| crystal | symmetry | system | method | remark | result |
|---|---|---|---|---|---|
| P43212 ZnP2(001) on P-3m1 La2O3(0001) | - | - | ML-r2SCAN+rVV10 with HSE06 band edges | - | ΔE_v (ZnP₂ relative to La₂O₃) 1.90 eV |
| junction between PbSnO₃ and LaScO₃, coherently strained to (001)-oriented LaScO₃ | - | - | an ML model of a dielectric-dependent hybrid + SOC | this method failed a lab check | ΔE_c (LaScO₃ relative to PbSnO₃) 2.57 eV |
| B1 Mn1 Nb1 | Pmma | (311) surface | ML-r2SCAN | - | work function φ 4.28 eV |
| HfTa3O6 | R-3 | (10-11) surface, from the bulk band edges | ML-r2SCAN | - | E_vac − E_VBM 4.28 eV |
| amorphous (Y₂O₃)₀.₄₈(Ga₂O₃)₀.₄₁(Al₂O₃)₀.₁₁ | - | - | an ML model of a learned potential | - | mass density 4.61 g/cm^3 |
| junction between GaSb and Al₀.₇₅In₀.₂₅As, coherently strained to (110)-oriented GaAs | - | - | ML-HSE06 + SOC | this method failed a lab check | ΔE_c (In₀.₂₅Al₀.₇₅As relative to GaSb) 0.12 eV |
| K6Ca2Hf9S24O4 | P21212 | (001) surface | ML-r2SCAN | - | E_vac − E_VBM 4.20 eV |
| PtTe₂–SiGe(110) interface | - | - | ML-r2SCAN with HSE06 band edges | this method failed a lab check | φ_Bn 0.69 eV |
| PtTe₂ monolayer/VS₂ | - | - | ML-r2SCAN+rVV10 | - | unrelaxed work of adhesion 0.34 J m⁻² |
| amorphous Ge₂₄Te₅₃Se₈S₁₅ | - | - | ML-r2SCAN+rVV10 | a learned potential made the glass | E_form -0.03 eV per atom |
| amorphous Au57Zr43 oxide | - | - | ML-r2SCAN+rVV10 | a learned potential made the glass | mass density 7.46 g/cm^3 |
| Ni(001) bonded to MgTiO₃(101̄4) | - | - | ML-r2SCAN+rVV10 with HSE06 band edges | - | φ_Bn 1.23 eV |
| Ba1 Li2 Mn1 O8 V2 | P3̄ | - | ML-r2SCAN+U | - | G 43.0 GPa |
| B1 Cs2 F6 H1 | Cm | - | ML-r2SCAN | - | estimated electronic band gap 7.48 eV |
| h-BN monolayer/ZrSiSe | - | - | ML-r2SCAN+rVV10 | - | unrelaxed work of adhesion 0.27 J m⁻² |
| Cr1 Mg2 N3 | Cmc2₁ | at 300 K | ML-r2SCAN | - | isotopically pure lattice thermal conductivity 26.9 W/m·K |
| Ta4Sn5TeC3S5 | C2/c | - | ML-HSE06 | - | estimated electronic band gap 0.00 eV |
| Cr2 Mo2 Na1 O11 Si1 | Pm | - | ML-r2SCAN+U | - | heat of formation -2.28 eV per atom |
| O6 S1 Sr3 | I4₁/amd | - | ML-r2SCAN | - | effective mass of a hole (m*_h) 1.70 m_0 |
| Bi1 Li3 Mg1 Te1 | R3m | (011̄2) surface | ML-r2SCAN+rVV10 | - | E_vac − E_VBM 3.99 eV |
| As2 P1 | P1 | As self-interstitial | ML-r2SCAN+rVV10 with HSE06 band edges | further charges may be stable | donor level (+/0) above E_v 0.67 eV |
| CuZn(110) bonded to ScPO₄(100) | - | - | ML-r2SCAN+rVV10 with HSE06 band edges | - | φ_Bn 2.04 eV |
| junction between AlSb₀.₂₅P₀.₇₅ and AlP, coherently strained to (001)-oriented Al₀.₅₆₂₅Ga₀.₄₃₇₅P | - | - | ML-HSE06 + SOC | this method failed a lab check | ΔE_v (AlP₀.₇₅Sb₀.₂₅ relative to AlP) 1.02 eV |
| a-Lu₀.₈Sc₀.₂O₁.₅ on a GaAs substrate | - | - | ML-r2SCAN with hybrid band edges | a learned potential made the glass; this method failed a lab check | ΔE_c (Lu₀.₈Sc₀.₂O₁.₅ relative to GaAs) 1.94 eV |
| junction between Ge and Al₀.₃₁₂₅Ag₀.₆₈₇₅, coherently strained to (110)-oriented Ge | - | - | ML-HSE06 + SOC | this method failed a lab check | ΔE_v (Ge relative to Ag₀.₆₈₇₅Al₀.₃₁₂₅) 0.83 eV |
| Ga1 N4 Sc3 | Cmmm | Sc diffusing interstitially, ion charge: 1, path: the easiest | ML-HSE06 on a learned potential's paths | - | E_mig 1.34 eV |
| Bi1 In1 O8 V2 | P3̄m1 | - | ML-TASK | - | estimated electronic band gap 3.55 eV |
| amorphous Al₀.₄₆Si₀.₄₄Sc₀.₁O₁.₂₃N₀.₃₂₇ | - | - | ML-r2SCAN | a learned potential made the glass | estimated E_g (with band tails) 3.35 eV |
| junction between BaTiO₃ and SrHfO₃, coherently strained to (001)-oriented BiScO₃ | - | - | an ML model of a dielectric-dependent hybrid + SOC | this method failed a lab check | ΔE_c (SrHfO₃ relative to BaTiO₃) 2.39 eV |
| O8 Ru1 Th3 | Cm | - | ML-HSE06 | - | estimated electronic band gap 2.08 eV |
| amorphous Ti79Nb21 oxide | - | - | ML-r2SCAN+rVV10 | a learned potential made the glass | Young's modulus (Y) 111 GPa |
| amorphous As₅₆Se₄₄ | - | - | ML-r2SCAN+D3 | a learned potential made the glass | E_form 0.02 eV per atom |